Formula & Method & Remark & Static dielectric constant \\
\hline
a-Nb–Hf–W–O (22.03 at.% Nb, 6.46 at.% Hf, 0.88 at.% W and 70.63 at.% O) & ML-r2SCAN & a learned potential made the glass & 21 \\
a-Si0.46La0.39Ge0.15O1.805 & ML-r2SCAN & a learned potential made the glass & 12 \\
a-TiTaOxNy (Ti:Ta = 61:39, O:N = 76:24) & ML-r2SCAN & a learned potential made the glass & 29 \\
amorphous Nb36Te41S23 & ML-r2SCAN & a learned potential made the glass & 20 \\
a-Sr0.2Te0.16S0.64 & ML-r2SCAN & a learned potential made the glass & 14 \\
amorphous silicon-nitrogen (70 at.% Si and 30 at.% N, 2.671 g/cc) & ML-r2SCAN & a learned potential made the glass & 15 \\
a-Ge0.15Te0.32Se0.53 & ML-r2SCAN & a learned potential made the glass & 15 \\
a-Sn–Zr–Si–Hf–O (16 at.% Sn, 6 at.% Zr, 5.7 at.% Si, 5.7 at.% Hf and 66.7 at.% O) & ML-r2SCAN & a learned potential made the glass & 14 \\
amorphous Zr56N37La7 oxide & ML-r2SCAN & a learned potential made the glass & 19 \\
a-Zr0.29Zn0.26Sn0.25In0.2O1.64 & ML-r2SCAN & a learned potential made the glass & 17 \\
amorphous In80W13Zn7 oxide & ML-r2SCAN & a learned potential made the glass & 17 \\
amorphous Lu92Si8 oxide & ML-r2SCAN & a learned potential made the glass & 14 \\
amorphous W71Sn17Zn12 oxide & ML-r2SCAN & a learned potential made the glass & 11 \\
amorphous Fe88Sr12 oxynitride with 54% N & ML-r2SCAN & a learned potential made the glass & 16 \\
a-Sn0.7In0.15Al0.1Zn0.05O1.825 & ML-r2SCAN & a learned potential made the glass & 14 \\
a-As0.28S0.72 & ML-r2SCAN & a learned potential made the glass & 7.2 \\
amorphous Zr16Se51S33 & ML-r2SCAN & a learned potential made the glass & 11 \\
a-Ge0.31Sb0.69 & ML-r2SCAN & a learned potential made the glass & 33 \\
amorphous Hf46La43B11 oxynitride with 39% N & ML-r2SCAN & a learned potential made the glass & 23 \\
a-Ge0.12Sb0.33Te0.04Se0.51 & ML-r2SCAN & a learned potential made the glass & 23 \\
amorphous Al39Hf37W19La5 oxynitride with 22% N & ML-r2SCAN & a learned potential made the glass & 16 \\
a-ZrMgOxNy (Zr:Mg = 84:16, O:N = 52:48) & ML-r2SCAN & a learned potential made the glass & 27 \\
a-LaSiZrOxNy (La:Si:Zr = 43:37:20, O:N = 79:21) & ML-r2SCAN & a learned potential made the glass & 18 \\
a-BiNbScOxNy (Bi:Nb:Sc = 38:38:24, O:N = 81:19) & ML-r2SCAN & a learned potential made the glass & 28 \\